README: all listed values are machine-learned estimates of what the stated method would give and should not be cited as calculations or measurements. Some random noise has been added.

In estimated HSE06, the binding energy (positive if they attract) (between neutral defects) associated with a complex of zirconium at an interstitial site and sodium replacing germanium in α-quartz germanium dioxide is about 8.36 eV.
The short answer is that the estimated HSE06 association energy (isolated defects minus complex) for neutral pair from neutral constituents for a complex of a Ba-for-B substitution and Au at an interstitial site (Ba_B–Au_i) in c-BN is 2.87 eV.
Applied to C on the Si sublattice in the interfacial region of Lu/Si(001) (remark: an idealized interface), estimated r²SCAN gives the best-site segregation energy as -0.6 eV.
The estimated HSE06 data give the association energy (neutral defects, positive if bound) for a vacancy of Si next to In on Si's site in 4H-SiC (P63mc) as 0.42 eV.
If estimated HSE06 is used for the In_Ti–P_O center in rutile TiO₂, the resulting association energy (positive means attraction) for neutral defects is about 2.8 eV.
Estimated r2SCAN+rVV10 film-substrate work of separation (including relaxation, with the impurity remaining on the surface where it is more stable) for a layer of Sr(111) on a substrate of Ta-terminated Ta2N(10-11) with 1.71 ML of S sandwiched between them (remark: this method has passed no lab check, and failed one on pairs that react): 2.3 J m-2.
Method: estimated HSE06; property: binding energy for neutral defects (isolated defects minus complex); structure: a pair made of an oxygen self-interstitial and substitutional bismuth on the oxygen site in anatase (TiO$_{2}$); value: 3.4 eV.
Based on estimated HSE06, the association energy (neutral pair from neutral constituents, positive means attraction) for a Sn–Ca defect pair (Sn(Ge)–Ca(Ge)) in zinc-blende Si0.5Ge0.5 (No. 216, ordered arrangement of the alloy atoms) is estimated at 0.38 eV.
For the Nb_Si–Zr_i center in elemental silicon-I, the pair binding energy for neutral pair from neutral constituents (positive = bound) at the estimated HSE06 level of theory is 1.5 eV.
Within estimated r2SCAN+rVV10, the separation energy per unit area (after relaxation, impurity kept on the side that minimizes the energy) for the CoAl(110)/baddeleyite-type ZrO2(-111) junction incorporating 3.8e14 atoms/cm² of C (remark: this method failed a lab check: a work of adhesion's change between two substrates) comes to 1.16 J m-2.
The estimated HSE06 number for the pair binding energy (neutral pair from neutral constituents, energy released on pairing) of C on Ge's site next to interstitial Ni in diamond-cubic Ge (Fd-3m) is 0.59 eV.
The predicted relaxed adhesion energy (work per area to split the interface, minimized over which surface keeps the impurity) for Pb(111) on HfGeO4(112) with Mn at 0.62 monolayer coverage trapped beneath the film (remark: not checked against measurements), using estimated r²SCAN, is 1.1 J m-2.
We report the estimated r²SCAN relaxed separation work for the TiN(001)/BaO-terminated BaTiO3(001) stack with 8.8 C atoms per square nanometre between the layers (remark: not checked against measurements) as 0.35 J m-2.
If estimated HSE06 is used for a Cr–In defect pair ($\mathrm{Cr_{Si}}$–$\mathrm{In_{Ge}}$) in zinc-blende SiGe (F$\bar{4}$3m, no. 216, atomically ordered alloy), the resulting E$_{b}$ (energy cost of separating the pair) for neutral defects is about 0.1 eV.
Applied to one Ag atom in an interstitial position at the interface of MgIn on Si(001) (remark: an idealized interface), estimated r²SCAN gives the segregation energy (energy change on moving the dopant from inside the semiconductor to its most stable interface site) as about -2.3 eV.
Next is the (O_i + Pt_In) complex in monoclinic InGaZnO4 (P2/m, long-range-ordered alloy), where estimated HSE06 puts the E_bind (energy cost of separating the pair) for neutral pair from neutral constituents at about -0.33 eV.
For interstitial Cr placed at the Rh-on-Si(111) interface (remark: an idealized interface), the estimated r²SCAN energy of segregation (dopant at the optimal interface site minus dopant in the semiconductor) is about -1.85 eV.
